Learned estimates of DFT results for materials that may not exist (not simulated directly).

Q: What does ML-r²SCAN give for Sc8VSi7O28 [Cm, #8] (remark: without LO-TO splitting)?
A: The highest zone-center phonon is 1079 cm⁻¹.

Task: estimate the ML-r2SCAN with hybrid band edges result for the interface between amorphous Hf0.3Si0.7O2 and SiGe (remark: a learned potential made the glass; this method failed a lab check).
Answer: electron barrier 3.1 eV

Task: estimate the ML-r²SCAN result for Zr in Ag at 600 K.
Answer: free energy of segregation to grain boundaries -0.1 eV

Q: What does ML-r2SCAN+rVV10 give for amorphous SiO2–CaO–Al2O3 (49.5 mol% SiO2, 40.7 mol% CaO, 9.9 mol% Al2O3) (remark: a learned potential made the glass)?
A: The formation energy is -3.2 eV/atom.